Mn9Re2Pt21 (No. 2) / ML-r2SCAN meta-GGA / plasma energy ħω_p 2.41 eV
ZrCu3Si2 (No. 12) / ML-r2SCAN meta-GGA / plasma energy ħω_p 3.65 eV
ScMgGe2 (No. 63) / ML-r2SCAN meta-GGA / plasma energy ħω_p 4.32 eV
Zn2InBi2 (No. 127) / ML-r2SCAN meta-GGA / plasma energy ħω_p 5.98 eV
ScNiZn (Pnma) / ML-r2SCAN meta-GGA / plasma energy ħω_p 4.02 eV
Ho2RhPtSn4 (No. 38) / ML-r2SCAN meta-GGA / plasma energy ħω_p 3.96 eV
Y2V4MnSi3 (No. 115) / ML-r2SCAN meta-GGA / plasma energy ħω_p 2.13 eV
Ga2PtN (No. 194) / ML-r2SCAN meta-GGA / plasma energy ħω_p 5.40 eV